Please note that all values here are machine-learned estimates of the indicated method's results, not actual calculations or measurements. Some random noise has been added.

The interstitial detachment energy (cost of moving the added interstitial far from the cluster, all species neutral) that ML-hybrid DFT (HSE06) assigns to the Fe_i defect held at a vacancy decorated with three Zn on adjacent substitutional sites in diamond-cubic Ge (Fd3̄m, cubic) is 1.60 eV.
What does ML-hybrid DFT (HSE06) give for the E_bind (neutral defects, energy cost of separating the pair) of a Co–Hf defect pair (Co(i)–Hf(i)) in diamond cubic elemental silicon? 1.5 eV.
Here the Eb for neutral defects (> 0 is attractive) for copper in an interstitial position adjacent to hydrogen incorporated on the oxygen sublattice in fluorite CeO2 is given by ML-hybrid DFT (HSE06) as 2.5 eV.
If you need the work of separation after relaxation for Ga (010) in contact with rutile-structured TiO2 (110) across an interface containing 8.7e14 atoms/cm² of Cl (remark: this method failed a lab check: a work of adhesion's change between two substrates), ML-r2SCAN+rVV10 gives 0.8 J/m^2.
ML-DFT (r2SCAN) predicts the interface segregation energy (referenced to the dopant inside the semiconductor, negative if the best interface site attracts it) for B on a host lattice site where Cr meets Ge (100) (remark: an idealized interface) to be -0.7 eV.
The complex binding energy (positive means attraction) for neutral pair from neutral constituents for a defect pair of a Si-for-O substitution and a S-for-O substitution (SiO–SO) in rhombohedral LaAlO₃, according to ML-hybrid DFT (HSE06), is 0.63 eV.
Entry for Si on As's site next to interstitial Ag in zinc-blende GaAs (F-43m): ML-hybrid DFT (HSE06) E_bind (positive = bound) for neutral pair from neutral constituents = 1.5 eV.
Our ML-hybrid DFT (HSE06) estimate of the binding energy (positive if they attract) (between neutral defects) for a N-site vacancy next to P at the B position in zinc-blende boron nitride is 3.82 eV.
The ML-r2SCAN+rVV10 result for the relaxed work of separation of a layer of Mg (0001) on a substrate of V-terminated V3Si (001) with Cl at 7.3 atoms per nm² sandwiched between them (remark: this method has passed no lab check, and failed one on pairs that react) is 0.8 J/m^2.
ML-DFT (r2SCAN) predicts the relaxed adhesion energy (work per area to split the interface, minimized over which surface keeps the impurity) for the CuPd (110)/Mo2N (001) boundary decorated with Al at 2/3 monolayer coverage (remark: not checked against measurements) to be 3.21 J/m^2.
In ML-hybrid DFT (HSE06), the E_bind for neutral defects (energy cost of separating the pair) associated with La substituting for Zn neighboring an interstitial Na atom (La_Zn–Na_i) in cubic ZnS is 0.62 eV.
The ML-hybrid DFT (HSE06) prediction for the binding energy (> 0 is attractive) for neutral defects of the F$_\text{S}$–N$_\text{S}$ complex in cubic ZnS is 3.1 eV.
